Within ML-HSE06 hybrid DFT, O(P) in CoP2 (P2_1/c) (remark: further charges may be stable) is found to have a transition level above valence band (0/-1) of 0.63 eV. Within ML-DD-RSH-CAM, Nb(Ta) in SnTaNbO6 (P-31c) (remark: further charges may be stable) is found to have a transition level above valence band (0/-1) of 2.33 eV. Within ML-r2SCAN with HSE06 band edges, F on O's site in CaSmMgNbO6 (Pc) (remark: further charges may be stable; 4f levels left out) is found to have a transition level above valence band (0/-1) of 4.82 eV. S vacancy in W7MoS16 (P-6m2) was studied in ML-HSE06 hybrid DFT (remark: further charges may be stable), where its transition level above valence band (0/-1) equals 1.02 eV. Within ML-HSE06 hybrid DFT, V(Cu) in CuCd2InSe4 (Pmn2_1) (remark: further charges may be stable) is found to have a transition level above valence band (0/-1) of 0.05 eV. Within ML-HSE06 hybrid DFT, Te(Mg) in ordered MgTe0.25S0.75 (R3m) (remark: further charges may be stable) is found to have a transition level above valence band (0/-1) of 1.35 eV. Within ML-r2SCAN with HSE06 band edges, Hg(La) in LaZn3P3 (P6_3/m) (remark: further charges may be stable) is found to have a transition level above valence band (0/-1) of 0.01 eV. V(W) in ordered W0.5Mo0.5Te2 (Pm) was studied in ML-r2SCAN with HSE06 band edges (remark: further charges may be stable), where its transition level above valence band (0/-1) equals 0.56 eV. Within ML-r2SCAN with HSE06 band edges, V(F) in Sr2SF2 (I4/mmm) (remark: further charges may be stable) is found to have a transition level above valence band (0/-1) of 4.05 eV. Rh(Al) in ordered In0.5Al0.5P (I-42d) was studied in ML-r2SCAN with HSE06 band edges (remark: further charges may be stable), where its transition level above valence band (0/-1) equals 1.38 eV. Ti(Po) in TiPoO4 (I4_1/a) was studied in ML-HSE06 hybrid DFT (remark: further charges may be stable), where its transition level above valence band (0/-1) equals 2.89 eV. Si(Sb) in Zr2Pt2GaSb (I-42d) was studied in ML-r2SCAN with HSE06 band edges (remark: further charges may be stable), where its transition level above valence band (0/-1) equals 0.03 eV. Ge(i) in triclinic CaGe2O5 was studied in ML-HSE06 hybrid DFT (remark: further charges may be stable), where its transition level above valence band (0/-1) equals 4.15 eV. Within ML-r2SCAN with HSE06 band edges, V(Ga) in Na2GaBO4 (I-4) (remark: further charges may be stable) is found to have a transition level above valence band (0/-1) of 2.17 eV. Within ML-HSE06 hybrid DFT, C(Sb) in K2AgSb (Cmcm) (remark: further charges may be stable) is found to have a transition level above valence band (0/-1) of 1.41 eV. Ni(Sn) in PtSnO4 (C2/m) was studied in ML-PBE0 (remark: further charges may be stable), where its transition level above valence band (0/-1) equals 1.32 eV. N(Se) in AgMg2AlSe4 (I-42m) was studied in ML-r2SCAN+rVV10 with HSE06 band edges (remark: further charges may be stable), where its transition level above valence band (0/-1) equals 0.65 eV. Ga(F) in CuGaF4 (P2_1/c) was studied in ML-r2SCAN with HSE06 band edges (remark: further charges may be stable), where its transition level above valence band (0/-1) equals 1.66 eV. Ni(Sn) in Zn2SnSiAs4 (I-4) was studied in ML-r2SCAN with HSE06 band edges (remark: further charges may be stable), where its transition level above valence band (0/-1) equals 0.33 eV. Within ML-PBE0, Cu(Ga) in Ga2O3 (C2/m) (remark: further charges may be stable) is found to have a transition level above valence band (0/-1) of 2.39 eV. Within ML-DD-RSH-CAM, As(Se) in MgAlAsSe (R3m) (remark: further charges may be stable) is found to have a transition level above valence band (0/-1) of 0.93 eV. Within ML-r2SCAN with HSE06 band edges, Li(Ca) in CaMoO4 (I4_1/a) (remark: further charges may be stable) is found to have a transition level above valence band (0/-1) of 0.97 eV. Si(S) in Mg2SiS4 (Pnma) was studied in ML-DD-RSH-CAM (remark: further charges may be stable), where its transition level above valence band (0/-1) equals 3.09 eV. N on O's site in Sc2O2(TeO3) (P21/c) was studied in ML-r2SCAN with HSE06 band edges (remark: further charges may be stable), where its transition level above valence band (0/-1) equals 1.67 eV.